We used a machine-learned model to estimate what the named method would give for every value below; these are not calculations or measurements. Some random noise has been added.

Our ML-predicted HSE06 estimate of the binding energy (neutral pair relative to its separate neutral parts, positive if bound) for SiGe, ordered as zinc blende (the real alloy is random) with B on the Ge sublattice sitting right next to B at an interstitial site is 2.0 eV.
The relaxed separation work (lower of the values for leaving the impurity on the film or on the substrate) for TaN-ended tungsten carbide-type TaN(10-11) covered first with N at a coverage of 0.83 ML and then with Pd(001) (remark: not checked against measurements), according to ML-predicted r2SCAN, is about 1.31 J/m².
We consider interstitial Nb held at a vacancy decorated with two Sn on adjacent substitutional sites in Ge (Fd-3m), for which the ML-predicted HSE06 trapping energy (energy released when the neutral cluster binds one more neutral interstitial) is about 2.3 eV.
For the Li interstitial attached to the As2V cluster in Ge (remark: all defects neutral), the binding energy of the added interstitial expected from ML-predicted HSE06 is 1.7 eV.
For the Ca-on-Cu substitution adjacent to substitutional Mo on the Cu site in Cu2O (Pn-3m), the ML-predicted HSE06 neutral-pair binding energy (positive when the pair is more stable than its separate neutral parts) is 0.7 eV.
With the ML-predicted HSE06 functional, the pair stabilization energy (energy saved by combining two neutral defects into a neutral complex) for a defect pair in zinc-blende ZnS with the Zn monovacancy next to the Bi-on-Zn substitution works out to 4.1 eV.
This section concerns an extra vanadium atom between lattice sites next to Na at a site normally held by Ge in GeO2 (P42/mnm), whose neutral binding energy (referenced to the two isolated neutral defects, positive if pairing is favoured) in ML-predicted HSE06 is about 7.3 eV.
For a defect pair in SnO2 with the Br-on-O substitution next to an extra Ag atom between lattice sites, the neutral-pair binding energy at the ML-predicted HSE06 level of theory is about 0.1 eV.
ML-predicted HSE06 pairwise binding energy for a defect pair in SiGe, ordered as zinc blende (the real alloy is random) with substitutional Re on the Si site next to W substituting for Si (remark: all defects neutral): 1.4 eV.
Next is an interstitial vanadium atom at an interface site in the Sc (hcp)/Ge(001) stack (remark: an idealized interface), where ML-predicted r2SCAN puts the solute segregation energy (energy with the dopant at its preferred interface site less that with it in the semiconductor) at -1.8 eV.
ML-predicted r2SCAN segregation energy (best interface site versus semiconductor bulk, negative values favour pile-up) for substitutional Mg on the Si site at the TiPt3 (relaxed from COD 1539263)/Si(001) interface (remark: an idealized interface): -1.7 eV.
For the Nb(110)/wurtzite-type GaN(10-10) interface with 3/4 ML of Si (remark: not checked against measurements), the ML-predicted r2SCAN relaxed separation energy per unit area is 1.9 J/m2.
At the ML-predicted r2SCAN level, the work of separation after relaxation for Au(001)/MoB2(10-14) (rhombohedral MoB2 structure) with S at a coverage of 0.22 ML between film and substrate (remark: not checked against measurements) is about 0.9 J/m².
For the work of separation (relaxed, with the impurity staying on whichever surface gives the lower energy) for Co(0001) on Ta2O5(100) (B-type pentoxide structure) with Cl impurities at 6.2e14 cm⁻² where the two meet (remark: this method failed a lab check: a work of adhesion's change between two substrates), the ML-predicted r2SCAN+rVV10 value is 0.45 J/m2.
This section concerns a pair of adjacent defects in Ge (Fd-3m) comprising the Nb interstitial and a single Zn interstitial, whose pair binding energy (energy of the isolated neutral defects minus that of the neutral pair) in ML-predicted HSE06 is about 1.2 eV.
[ML-predicted r2SCAN] The relaxed work of adhesion for Re(0001) on molybdenum disilicide-type MoSi2(001) with Cl at a coverage of 0.73 ML trapped beneath the film (remark: not checked against measurements) is 0.7 J/m2.
